Surrogate-model predictions (not simulated directly):

Calculations on Ag$_5$PdAl$_2$ in Pbam with ML-r2SCAN yield a lowest plasmon of 10 eV.